# Learned estimates of DFT results for known or invented materials

interface between Er and ZnO(10-10)
functional: ML-r2SCAN with HSE06 band edges
remark: this method failed a lab check; 4f levels left out
ΦBp: 2.77 eV

interface between Hf5Si3 and Si(110), with Sn segregation
functional: ML-r2SCAN with HSE06 band edges
remark: this method failed a lab check
ΦBp: 0.76 eV

interface between LaH2 and diamond(110)
functional: ML-r2SCAN with HSE06 band edges
remark: this method failed a lab check
ΦBp: 1.22 eV

interface between PdSn4 and 4H-SiC(0001)
functional: ML-r2SCAN with HSE06 band edges
remark: this method failed a lab check
ΦBp: 1.75 eV

interface between Ag3In and Si(001), with Ir segregation
functional: ML-r2SCAN with HSE06 band edges
remark: this method failed a lab check
ΦBp: 0.51 eV

interface between PtBi2 and GaN(000-1)
functional: ML-r2SCAN with HSE06 band edges
remark: this method failed a lab check
ΦBp: 1.25 eV

interface between Ag3In and Si(001), with Ge segregation
functional: ML-r2SCAN with HSE06 band edges
remark: this method failed a lab check
ΦBp: 0.55 eV

NbAu2 on GaAs(001)
functional: ML-r2SCAN with HSE06 band edges
remark: this method failed a lab check
ΦBp: 0.56 eV

interface between Rh2P and Si(110), with F segregation
functional: ML-r2SCAN with HSE06 band edges
remark: this method failed a lab check
ΦBp: 0.58 eV

interface between RhGa and Si(110)
functional: ML-r2SCAN with HSE06 band edges
remark: this method failed a lab check
ΦBp: 0.50 eV

interface between PtIn2 and α-Ga2O3(0001)
functional: ML-r2SCAN with HSE06 band edges
remark: this method failed a lab check
ΦBp: 3.13 eV

interface between Nb3Ga and GaN(000-1)
functional: ML-r2SCAN with HSE06 band edges
remark: this method failed a lab check
ΦBp: 2.43 eV

interface between Sc3CoC4 and c-BN(110)
functional: ML-r2SCAN with HSE06 band edges
remark: this method failed a lab check
ΦBp: 2.91 eV

PdSi on GaN(10-10)
functional: ML-r2SCAN with HSE06 band edges
remark: this method failed a lab check
ΦBp: 2.31 eV

interface between PdZn and Ge(111)
functional: ML-r2SCAN with HSE06 band edges
remark: this method failed a lab check
ΦBp: 0.03 eV

TiTe on InGaAs2(001)
functional: ML-r2SCAN with HSE06 band edges
remark: this method failed a lab check
ΦBp: 0.66 eV

YTe on CdSe(0001)
functional: ML-r2SCAN with HSE06 band edges
remark: this method failed a lab check
ΦBp: 1.93 eV

interface between Yb3Ge5 and ZnO(000-1)
functional: ML-r2SCAN with HSE06 band edges
remark: this method failed a lab check
ΦBp: 2.47 eV

interface between AuCu and SiGe(001)
functional: ML-r2SCAN with HSE06 band edges
remark: this method failed a lab check
ΦBp: 0.27 eV

YZn12 on GaN(000-1)
functional: ML-r2SCAN with HSE06 band edges
remark: this method failed a lab check
ΦBp: 1.88 eV

interface between TiC and GaN(000-1)
functional: ML-r2SCAN with HSE06 band edges
remark: this method failed a lab check
ΦBp: 2.94 eV

interface between ErH2 and GaN(000-1)
functional: ML-r2SCAN with HSE06 band edges
remark: this method failed a lab check; 4f levels left out
ΦBp: 2.66 eV

interface between LaPd3 and InGaAs2(001)
functional: ML-r2SCAN with HSE06 band edges
remark: this method failed a lab check
ΦBp: 0.69 eV

interface between Nb3Ir and AlN(000-1)
functional: ML-r2SCAN with HSE06 band edges
remark: this method failed a lab check
ΦBp: 3.59 eV